Li₂Sc₂As₂O [I4/mmm, #139] was studied in ML-r2SCAN, where its bulk modulus K equals 79 GPa.